Estimated by a model fitted to DFT

the PrPt2 (100)/CaS (100) interface was studied in estimated r²SCAN+rVV10 (remark: this method failed a lab check: work of separation), where its work of separation W_sep equals 1.22 J/m².
Within estimated r²SCAN+rVV10, P21/m HfTe3(001) on P63/mmc V2AlC(0001) is found to have a work of separation W_sep of 2.15 J/m².
the Al (111)/Zr3O (10-11) interface was studied in estimated r²SCAN+rVV10, where its work of separation W_sep equals 2.83 J/m².
the Ca (100)/Y2BiO2 (001) interface was studied in estimated r²SCAN+rVV10, where its work of separation W_sep equals 2.54 J/m².
Within estimated r²SCAN+rVV10, the LiPb (10-11)/ZnSe (100) interface (remark: this method failed a lab check: work of separation) is found to have a work of separation W_sep of 1.11 J/m².
Within estimated r²SCAN+rVV10, the NbB2 (0001)/Rh (111) interface is found to have a work of separation W_sep of 6.07 J/m².
Within estimated r²SCAN+rVV10, the Nb3Sn (110)/Ta6S (10-1) interface is found to have a work of separation W_sep of 4.57 J/m².
the ThRh3 (110)/LiZnP (110) interface was studied in estimated r²SCAN+rVV10 (remark: this method failed a lab check: work of separation), where its work of separation W_sep equals 3.17 J/m².
Fm-3m ZrN(100) on Fddd RuGa2(001) was studied in estimated r²SCAN+rVV10 (remark: this method failed a lab check: work of separation), where its work of separation W_sep equals 2.24 J/m².
Within estimated r²SCAN+rVV10, the ilmenite-type CaSnO3 (10-14)/Li2AgSb (110) interface is found to have a work of separation W_sep of 0.98 J/m².
the BeS (110)/Li2Se (110) interface was studied in estimated r²SCAN+rVV10, where its work of separation W_sep equals 0.37 J/m².
the cubic La (110)/Ni3B (010) interface was studied in estimated r²SCAN+rVV10, where its work of separation W_sep equals 3.7 J/m².
the Ni3Se2 (10-11)/Ta2AlC (0001) interface was studied in estimated r²SCAN+rVV10, where its work of separation W_sep equals 3.28 J/m².
Within estimated r²SCAN+rVV10, the Er (0001)/MgI2 (0001) interface (remark: this method failed a lab check: work of separation) is found to have a work of separation W_sep of 0.45 J/m².
Within estimated r²SCAN+rVV10, the Sc3InN (110)/BaBiO3 (10-1) interface (remark: this method failed a lab check: work of separation) is found to have a work of separation W_sep of 4.18 J/m².
Within estimated r²SCAN+rVV10, the CrB4 (100)/YMg (110) interface is found to have a work of separation W_sep of 4.13 J/m².